# Output of a DFT surrogate

[ML-r²SCAN] LaBS3 in P21/m: static εr = 17.4
[ML-r²SCAN] SrZn(TeO4)2 in R-3: static εr = 15.6
[ML-r²SCAN and r²SCAN+rVV10] monoclinic Al5As3SeS2 in Cc, No. 9: static εr = 8.9
[ML-r²SCAN] trigonal neodymium oxyselenide (Nd2O2Se) in P-3m1, No. 164: static εr = 13.8
[ML-r²SCAN and HSE06] monoclinic AgGaGe2O6 in C2/c, No. 15: static εr = 7.8
[ML-r²SCAN] trigonal Li2Lu3Ga3S9O2 in P3m1, No. 156: static εr = 10.9
[ML-r²SCAN and r²SCAN+rVV10] tetragonal KCaAs in P4/nmm, No. 129: static εr = 11.0
[ML-r²SCAN+U and HSE06] triclinic PbBi6O12 in P1, No. 1: static εr = 35.5
[ML-r²SCAN and PBEsol+U] monoclinic La2Mg3In2SiN2O6 in C2/c, No. 15: static εr = 21.4
[ML-r²SCAN+U and HSE06] Cs2ScF6 in Immm: static εr = 7.4
[ML-HSEsol] orthorhombic ordered ZnTe0.5Se0.5 in I222, No. 23: static εr = 9.6
[ML-HSEsol] orthorhombic AgAu4I3Te2 in C2221, No. 20: static εr = 8.5
[ML-r²SCAN+U and HSE06] Ce8Mg3MnV4O24 in P21/m: static εr = 27.6
[ML-HSE06] rhombohedral CuGeAsS in R3m, No. 160: static εr = 12.7
[ML-r²SCANh] Zr3SnGe4O12 in Pm: static εr = 16.8
[ML-r²SCAN] alpha-PbAlO(BO3): static εr = 11.9
[ML-r²SCAN and r²SCAN+rVV10] SrCl2 in P-62m: static εr = 10.3
[ML-r²SCAN] Sr2LaAlGe2O9 in P3m1: static εr = 23.4
[ML-r²SCAN] Y3Sc2F13 in C2/c: static εr = 10.2
[ML-r²SCAN] orthorhombic Ge2Sb2Se7 in Pmmn, No. 59: static εr = 18.5
[ML-r²SCAN] trigonal potassium nickel(IV) periodate (KNiIO6) in P312, No. 149: static εr = 7.6
[ML-r²SCAN] Ca2SnO4 in Pbam: static εr = 11.5
[ML-r²SCAN+rVV10] rhombohedral PbGeTe2 in R3m, No. 160: static εr = 72
[ML-r²SCAN and r²SCAN+rVV10] orthorhombic Na2SrCdSb2 in Pmc21, No. 26: static εr = 17.0